Estimates, from a fitted model

# ML-estimated Debye temperature θ_D [kelvin]; ML-estimated room-temperature thermal conductivity [W/(m K)]; ML-estimated bulk modulus K [GPa]; ML-estimated volume per atom [Å³]; ML-estimated Young's modulus [GPa]
CdCr₀.₈Rh₁.₂S₄ (cadmium chromium rhodium sulfide) (No. 227) is 280, 3.46, 100, 18.7, 91
RbFe₂Te₂ (rubidium iron telluride) is 170, 1.17, 27.0, 27, 37.9
CeMn₀.₈Cr₀.₂Ge₃ (cerium manganese chromium germanide) (No. 194) is 270, 2.42, 85, 18.8, 130
Mo4.46Re0.54Si3 is 500, 12.6, 247, 14.1, 326
LuTe₄Pd (No. 31) is 180, 1.60, 43.5, 28, 54
Rb9Nd2Al3P8 is 200, 0.88, 25.7, 31, 30.1
Tb₃Co₄Ge₄ (terbium cobalt germanide) is 360, 9.9, 121, 16.9, 166
BaCu4Ge2Se5S2 is 240, 0.66, 52, 22, 61
intermetallic Cs₅AlSn₂ is 110, 0.459, 12.5, 47, 14.1
Ba2LuBiO6 is 380, 3.53, 133, 15.4, 187
Lu2Fe3Ni5 is 300, 26.1, 133, 14.2, 146
SFeSi is 660, 13.4, 138, 13.4, 284
SrFe₄P₁₂ (strontium iron phosphide) (No. 204) is 650, 8.9, 147, 14.2, 265
Zn0.9Te0.1 is 260, 28.1, 65, 17.4, 84
NWGeVZr is 420, 12.1, 222, 13.7, 296
LaNbVO (lanthanum niobium vanadium oxide) (No. 129) is 280, 4.36, 114, 17.5, 121